| formula | symmetry | functional | remark | result |
|---|---|---|---|---|
| Sn(100)/MgCO₃(10−14) interface | - | ML-r2SCAN+rVV10 with HSE06 band edges | - | electron barrier height 2.7 eV |
| Mn2Tc3O7F6 | Pn-3m | ML-r2SCAN+U | - | electron band mass 5 m0 |
| crystalline MgNb gate on a-HfO₂ | - | ML-r2SCAN | a learned potential made the glass | unrelaxed work of separation 2.5 J m⁻² |
| Tl₂Sb₂SeO₃ | C2 | ML-PBEsol | - | high-frequency dielectric constant 7.7 |
| melt-quenched amorphous Al₀.₆₉Si₀.₂₄La₀.₀₇O₁.₆₂ | - | ML-r2SCAN | a learned potential made the glass | estimated bandgap energy with band tails included 4.2 eV |
| TlSr2NpO6 | P21/c | ML-r2SCAN | - | mh 2.8 m0 |
| melt-quenched amorphous Se₀.₈₅Ga₀.₀₉Si₀.₀₆ | - | ML-HSE06 | a learned potential made the glass | estimated Eg excluding tail states 2.0 eV |
| melt-quenched amorphous Sb₀.₆₁Se₀.₂₅Ge₀.₁₄ | - | ML-r2SCAN+rVV10 | a learned potential made the glass | formation energy E_f 0.0 eV atom⁻¹ |